* Nd2FePdO6 (P63/m), at 300 K: ML-r²SCAN+U phonon thermal conductivity of the isotopically pure crystal 4.2 W/(m·K)
* ordered Mg0.75Zn0.25O (Pmmm), temperature: 300: ML-r2SCAN isotopically pure average lattice thermal conductivity at 300 K (r2SCAN, BTE) 20.1 W/(m·K)
* iron tetraphosphide (FeP4) (C2/c): ML-r2SCAN isotopically pure average lattice thermal conductivity at 300 K (r2SCAN, BTE) 48 W/(m·K)
* SnCsP (P63mc), at a temperature of 300 K: ML-r²SCAN+rVV10 phonon thermal conductivity of the isotopically pure crystal 3.4 W/(m·K)
* AgRbH2O2F2 (P212121): ML-r2SCAN isotopically pure average lattice thermal conductivity at 300 K (r2SCAN, BTE) 0.81 W/(m·K)
* Ta3ScCu3O11 (Cc), temperature: 300: ML-r2SCAN isotopically pure average lattice thermal conductivity at 300 K (r2SCAN, BTE) 1.86 W/(m·K)
* TaZn2N3 (C2/c), at a temperature of 300 K: ML-r2SCAN phonon thermal conductivity of the isotopically pure crystal 9.5 W/(m·K)
* AlCo3Ba2S8 (R-3m): ML-r2SCAN isotopically pure average lattice thermal conductivity at 300 K (r2SCAN, BTE) 4.0 W/(m·K)
* ZrMg3O5 (P2/m): ML-r2SCAN isotopically pure average lattice thermal conductivity at 300 K (r2SCAN, BTE) 6.2 W/(m·K)
* Te14SeS7O2 (Fdd2), at a temperature of 300 K: ML-r²SCAN+rVV10 phonon thermal conductivity of the isotopically pure crystal 0.39 W/(m·K)
* La2PbTe4 (C2/m), at a temperature of 300 K: ML-r2SCAN phonon thermal conductivity of the isotopically pure crystal 0.88 W/(m·K)
* LaScS3 (P63/mmc): ML-r2SCAN isotopically pure average lattice thermal conductivity at 300 K (r2SCAN, BTE) 2.47 W/(m·K)
* Cu2HfTeSe2 (Pmn21): ML-r²SCAN+rVV10 isotopically pure average lattice thermal conductivity at 300 K (r2SCAN, BTE) 1.93 W/(m·K)
* CsSb4Se2 (P1): ML-r²SCAN+rVV10 isotopically pure average lattice thermal conductivity at 300 K (r2SCAN, BTE) 0.39 W/(m·K)
* Th2N2Se (P-3m1), at a temperature of 300 K: ML-r2SCAN phonon thermal conductivity of the isotopically pure crystal 17.1 W/(m·K)
* C17H16N2 (I41): ML-r²SCAN+rVV10 isotopically pure average lattice thermal conductivity at 300 K (r2SCAN, BTE) 1.48 W/(m·K)
* BeSiAsP (I212121), at a temperature of 300 K: ML-r2SCAN phonon thermal conductivity of the isotopically pure crystal 95 W/(m·K)
* zinc tetraphosphide (ZnP4) (P21/c), at a temperature of 300 K: ML-r2SCAN phonon thermal conductivity of the isotopically pure crystal 1.81 W/(m·K)
* CaPtNpO6 (P-31c), at 300 K: ML-r2SCAN phonon thermal conductivity of the isotopically pure crystal 7.9 W/(m·K)
* H13W4C12NO5 (Pbcm): ML-r2SCAN isotopically pure average lattice thermal conductivity at 300 K (r2SCAN, BTE) 7.3 W/(m·K)
* Cu2MnSnS4 (Pmn21): ML-r²SCAN+rVV10 isotopically pure average lattice thermal conductivity at 300 K (r2SCAN, BTE) 6.1 W/(m·K)
* Cd2AsI (P4/nmm): ML-r2SCAN isotopically pure average lattice thermal conductivity at 300 K (r2SCAN, BTE) 0.73 W/(m·K)
* HfTiMoO6 (P-31c), at 300 K: ML-r²SCAN+U phonon thermal conductivity of the isotopically pure crystal 6.1 W/(m·K)
* MoLi6N4 (P42/nmc), at a temperature of 300 K: ML-r2SCAN phonon thermal conductivity of the isotopically pure crystal 9.5 W/(m·K)